Mn2Tc2Mo3 in C2/m, (001) surface
functional: ML-r2SCAN
work function: 4.3 eV

MoTc2Al in Fm-3m, (211) surface
functional: ML-r2SCAN
work function: 4.3 eV